Task: estimate the ML-DFT (r2SCAN) result for Y3Ni2Zn7 (space group Cmmm).
Answer: absorption of a small sphere in water (700 to 1350 nm) 4.24 μm²/μm³

Task: estimate the ML-DFT (r2SCAN) result for hexagonal Re6ZnV (space group P-6m2).
Answer: absorption of a small sphere in water (700 to 1350 nm) 3.41 μm²/μm³

Q: What does ML-DFT (r2SCAN) give for Ca2PtAl4Ge2 (space group I4/mmm)?
A: The absorption of a small sphere in water (700 to 1350 nm) is 3.80 μm²/μm³.

Task: estimate the ML-DFT (r2SCAN) result for trigonal La2Zn2InBa (space group P3m1).
Answer: absorption of a small sphere in water (700 to 1350 nm) 4.75 μm²/μm³

Task: estimate the ML-DFT (r2SCAN) result for hexagonal Hf3Ga2Ge3 (space group P6_3/mcm).
Answer: absorption of a small sphere in water (700 to 1350 nm) 4.26 μm²/μm³

Task: estimate the ML-DFT (r2SCAN) result for tetragonal Mg3Tl4In2Ge12Pt9 (space group P-4m2).
Answer: absorption of a small sphere in water (700 to 1350 nm) 4.99 μm²/μm³

Task: estimate the ML-r2SCAN+rVV10 result for tetragonal Y3Zr3Ti2Al2Sb5 (space group P4/nmm).
Answer: absorption of a small sphere in water (700 to 1350 nm) 6.17 μm²/μm³

Task: estimate the ML-DFT (r2SCAN) result for Nb6IrGa (space group P21/m).
Answer: absorption of a small sphere in water (700 to 1350 nm) 3.02 μm²/μm³

Q: What does ML-DFT (r2SCAN) give for Ca2InZn3 (space group Fmmm)?
A: The absorption of a small sphere in water (700 to 1350 nm) is 4.60 μm²/μm³.

Task: estimate the ML-DFT (r2SCAN) result for trigonal Ag2Zn2InGa (space group P3m1).
Answer: absorption of a small sphere in water (700 to 1350 nm) 1.63 μm²/μm³

Task: estimate the ML-DFT (r2SCAN) result for TaNiAuRh (space group Pmmm).
Answer: absorption of a small sphere in water (700 to 1350 nm) 3.17 μm²/μm³

Task: estimate the ML-r2SCAN+rVV10 result for monoclinic AgBiSn2Te4 (space group P2/m).
Answer: absorption of a small sphere in water (700 to 1350 nm) 2.21 μm²/μm³

Task: estimate the ML-DFT (r2SCAN) result for Zr3RhIr2Zn2Sn (space group Amm2).
Answer: absorption of a small sphere in water (700 to 1350 nm) 6.17 μm²/μm³

Q: What does ML-DFT (r2SCAN) give for monoclinic Li3TaFe3Te10 (space group P2/m)?
A: The absorption of a small sphere in water (700 to 1350 nm) is 6.61 μm²/μm³.

Task: estimate the ML-DFT (r2SCAN) result for orthorhombic La2Pd3Cd (space group Cmce).
Answer: absorption of a small sphere in water (700 to 1350 nm) 6.41 μm²/μm³

Task: estimate the ML-DFT (r2SCAN) result for orthorhombic Ta5Fe6Ni2Ir5 (space group Cmcm).
Answer: absorption of a small sphere in water (700 to 1350 nm) 3.79 μm²/μm³

Q: What does ML-r2SCAN+rVV10 give for tetragonal europium oxybromide (EuOBr) (space group P4/nmm)?
A: The absorption of a small sphere in water (700 to 1350 nm) is 4.79 μm²/μm³.

Q: What does ML-DFT (r2SCAN) give for tetragonal YPd4Sn6 (space group I-42m)?
A: The absorption of a small sphere in water (700 to 1350 nm) is 5.34 μm²/μm³.

Task: estimate the ML-DFT (r2SCAN) result for tetragonal PrCuBi2 (space group P4/nmm).
Answer: absorption of a small sphere in water (700 to 1350 nm) 5.71 μm²/μm³

Q: What does ML-DFT (r2SCAN) give for hexagonal Mg7Al5Pd4Au3 (space group P6_3/m)?
A: The absorption of a small sphere in water (700 to 1350 nm) is 3.41 μm²/μm³.

Task: estimate the ML-r2SCAN+rVV10 result for monoclinic Y6PtSn5 (space group C2/m).
Answer: absorption of a small sphere in water (700 to 1350 nm) 6.11 μm²/μm³

Task: estimate the ML-r2SCAN+rVV10 result for tetragonal Y3CuN (space group P4/mbm).
Answer: absorption of a small sphere in water (700 to 1350 nm) 8.31 μm²/μm³

Q: What does ML-DFT (r2SCAN) give for orthorhombic Hf4Sr5Au2 (space group Immm)?
A: The absorption of a small sphere in water (700 to 1350 nm) is 6.49 μm²/μm³.

Task: estimate the ML-DFT (r2SCAN) result for Ti2PtHg3 (space group Fddd).
Answer: absorption of a small sphere in water (700 to 1350 nm) 4.82 μm²/μm³

Task: estimate the ML-DFT (r2SCAN) result for Ni5Sn5Pt6Rh4 (space group Pm-3m).
Answer: absorption of a small sphere in water (700 to 1350 nm) 3.86 μm²/μm³

Task: estimate the ML-DFT (r2SCAN) result for HfCu2Zn (space group Fm-3m).
Answer: absorption of a small sphere in water (700 to 1350 nm) 5.94 μm²/μm³

Task: estimate the ML-DFT (r2SCAN) result for trigonal Sc4Ga2CSb (space group P-3m1).
Answer: absorption of a small sphere in water (700 to 1350 nm) 5.35 μm²/μm³

Task: estimate the ML-DFT (r2SCAN) result for hexagonal La6Mg3Sc10Ga9Sn2 (space group P-6m2).
Answer: absorption of a small sphere in water (700 to 1350 nm) 4.60 μm²/μm³

Q: What does ML-DFT (r2SCAN) give for orthorhombic LaAuIn2Sn (space group Imm2)?
A: The absorption of a small sphere in water (700 to 1350 nm) is 4.11 μm²/μm³.

Task: estimate the ML-DFT (r2SCAN) result for orthorhombic Ti2MoCd3 (space group Cmmm).
Answer: absorption of a small sphere in water (700 to 1350 nm) 4.78 μm²/μm³

Task: estimate the ML-DFT (r2SCAN) result for orthorhombic PtInSe (space group Pca2_1).
Answer: absorption of a small sphere in water (700 to 1350 nm) 4.67 μm²/μm³

Task: estimate the ML-DFT (r2SCAN) result for tetragonal MgNbAg2 (space group P4/mmm).
Answer: absorption of a small sphere in water (700 to 1350 nm) 5.54 μm²/μm³